Estimated by a model fitted to DFT

At the surrogate r²SCAN+rVV10 level, a Pt5Se4(001)/Li2S(110) stack (remark: this method failed a lab check: work of separation) shows a work of separation of 0.65 J/m².
According to surrogate r²SCAN+rVV10, a Ho(10-10)/YGe3(010) stack has a work of separation of 3.35 J/m².
According to surrogate r²SCAN+rVV10, a LiOH(001)/rhombohedral GeTe(11-20) stack has a work of separation of 0.22 J/m².
At the surrogate r²SCAN+rVV10 level, a Nb4N5(001)/TbTe(100) stack shows a work of separation of 1.31 J/m².
According to surrogate r²SCAN+rVV10, P63/mmc Dy(0001) on Pnma Ni2Ge(100) has a work of separation of 3.32 J/m².
According to surrogate r²SCAN+rVV10, a Pt(100)/CuInS2(103) stack (remark: this method failed a lab check: work of separation) has a work of separation of 2.51 J/m².
According to surrogate r²SCAN+rVV10, a Nb(110)/NiSb(10-10) stack has a work of separation of 2.53 J/m².
According to surrogate r²SCAN+rVV10, a ThRh3(100)/PrHg(110) stack has a work of separation of 3.69 J/m².
According to surrogate r²SCAN+rVV10, a Nb3Te(111)/Fe(110) stack has a work of separation of 3.72 J/m².
According to surrogate r²SCAN+rVV10, a Fe(110)/TaP(101) stack has a work of separation of 4.11 J/m².
At the surrogate r²SCAN+rVV10 level, a Tl2PtCl6(110)/MnF2(100) stack shows a work of separation of 0.3 J/m².
At the surrogate r²SCAN+rVV10 level, a Cr5B3(001)/Ga2AsP(001) [zincblende (100)] stack (remark: this method failed a lab check: work of separation) shows a work of separation of 4.12 J/m².
According to surrogate r²SCAN+rVV10, a TaN(11-20) [P-62m]/Co2FeAl(100) stack has a work of separation of 3.26 J/m².
At the surrogate r²SCAN+rVV10 level, a KNiF3(100)/Gd3BiO3(100) stack shows a work of separation of 0.99 J/m².
According to surrogate r²SCAN+rVV10, Fm-3m Al(100) on R3m MoS2(0001) (remark: this method failed a lab check: work of separation) has a work of separation of 0.42 J/m².
According to surrogate r²SCAN+rVV10, a Ti(0001)/cubic ZrO2(110) stack (remark: this method failed a lab check: work of separation) has a work of separation of 2.78 J/m².